Yb3AuO6 (P-1, triclinic) by ML-HSE06 => estimated Eg 3.72 eV
BaSrFeWO6 (C2, monoclinic) by ML-r²SCAN+U => elastic shear modulus 58 GPa
amorphous Si-Te-O-N (cation ratio Si:Te = 68:32, N/(N+O) = 0.45) by ML-r2SCAN (remark: a learned potential made the glass) => dielectric constant κ (static) 9.6
Na2PdF6 (Fm-3m) by ML-HSE06 => estimated Eg 4.45 eV
amorphous Si-Sc-Sr-O-N (cation ratio Si:Sc:Sr = 71:20:9, N/(N+O) = 0.08) by ML-r2SCAN (remark: a learned potential made the glass) => estimated electronic gap counting tail states 3.80 eV
Rb3Lu2AlF12 (P31) by ML-r2SCAN => ε_elec from r2SCAN 2.09
Ba2CrCoF9 (I4/mmm, tetragonal), (101) surface plane, from the bulk band edges by ML-r²SCAN+U => valence band maximum below the vacuum level 5.41 eV
Ti6V2Mo (P-1, triclinic), molybdenum diffusion via vacancies, path: the easiest by ML-r²SCAN on a learned potential's paths => migration energy 1.69 eV
amorphous Te-Al-La-Zr-O-N (cation ratio Te:Al:La:Zr = 36:27:24:13, N/(N+O) = 0.5) by ML-r2SCAN (remark: a learned potential made the glass) => dielectric constant κ (static) 20.4
Y4Zr3Sb3Te7 (Pm-3m), (221) surface by ML-r2SCAN => electron work function 3.99 eV
γ-nickel, single rhodium impurity atom by ML-r2SCAN => solution energy relative to the elemental solute 0.18 eV
K0.5Na0.5Nb0.5Sb0.5O3/CaSnO3 heterostructure (substrate: La0.5Y0.5ScO3(001)) by an ML model of a dielectric-dependent hybrid + spin-orbit coupling (remark: this method failed a lab check) => conduction band discontinuity ΔEc (positive if higher in the second layer) -0.06 eV